Source of all values: a machine-learned model estimating the named method's output, not calculations or measurements. Some random noise has been added.

The ML-predicted r2SCAN functional places the segregation energy (best interface site versus semiconductor bulk, negative values favour pile-up) for a single Se atom replacing Si at the interface between Ti and Si(001) (remark: an idealized interface) at about -2.6 eV.
The ML-predicted r2SCAN functional places the interface segregation energy (lowest-energy interface site minus semiconductor bulk site) for the Li_i defect at the boundary between Si(110) and a film of NbPt2 (relaxed from COD 1523673) (remark: an idealized interface) at -1.2 eV.
With exchange and correlation described by ML-predicted r2SCAN, the dopant segregation energy for one In atom in place of a host Si atom placed at the V3Sn-on-Si(111) interface (remark: an idealized interface) is -0.8 eV.
The ML-predicted r2SCAN segregation energy (negative when the best interface site is more stable than a site inside the semiconductor) for a single Sb atom replacing Si at the interface of Cr3Ge (A15) on SiGe(001) (remark: an idealized interface) is -0.9 eV.
Using ML-predicted r2SCAN, we find that the dopant segregation energy (best interface site relative to the semiconductor interior, negative if the interface is preferred) for a substitutional Sn atom placed at the amorphous Ho0.7Si0.3O1.41N0.16-on-Ge(001) interface (remark: an idealized interface; a learned potential made the glass) is about -0.1 eV.
What does ML-predicted r2SCAN give for the interface segregation energy (referenced to the dopant inside the semiconductor, negative if the best interface site attracts it) of a single Cu interstitial at the buried interface of ErAs (rock salt)-covered Si(001) (remark: an idealized interface)? -1.7 eV.
The bulk-to-interface transfer energy (dopant energy at the best interface site minus that in the semiconductor) for a substitutional Mg atom at the plane of contact between CuTe and Si(110) (remark: an idealized interface), according to ML-predicted r2SCAN, is -3.9 eV.
Using ML-predicted r2SCAN, we find that the segregation energy per dopant atom for the Mn interstitial placed at the ScPt-on-SiGe(001) interface (remark: an idealized interface) is about -1.97 eV.
For reference, the ML-predicted r2SCAN interfacial dopant segregation energy for P occupying one Ge site at the junction of PtGe2 and Ge(001) (remark: an idealized interface) is about -1.3 eV.
Result for the Co interstitial at an interface site in the Cr3Si (A15)/SiGe(110) stack (remark: an idealized interface), ML-predicted r2SCAN level, interfacial segregation energy (energy at the preferred interface site, taking the semiconductor interior as zero): -2.87 eV.
Estimated segregation energy per dopant atom for the amorphous Ta0.7Ga0.3O2.2/Si(001) interface with the N_Si substitutional defect (remark: an idealized interface; a learned potential made the glass) (ML-predicted r2SCAN): about -1.8 eV.
If ML-predicted r2SCAN is used for interstitial Cl at the boundary between Ge(110) and a film of Lu3Si5 (remark: an idealized interface), the resulting energy of segregation (dopant at the optimal interface site minus dopant in the semiconductor) is -4.04 eV.
Within the ML-predicted r2SCAN approximation, the best-site segregation energy for substitutional Zn at the buried interface of NbGe2 (CrSi2 type)-covered SiGe(110) (remark: an idealized interface) takes the value -0.79 eV.
For the best-site segregation energy for the Cu_i defect where TiN meets Si(001) (remark: an idealized interface), the ML-predicted r2SCAN value is about -1.6 eV.
Method: ML-predicted r2SCAN; property: bulk-to-interface transfer energy (dopant energy at the best interface site minus that in the semiconductor); structure: substitutional B on the Si site at an interface site in the PtGe2/Si(001) stack (remark: an idealized interface); value: -0.83 eV.
For the TaGe2 (CrSi2 type)/Si(110) interface with a substitutional Be atom (remark: an idealized interface), the minimum segregation energy (interface minus semiconductor interior, at the most favourable site) expected from ML-predicted r2SCAN is -2.1 eV.
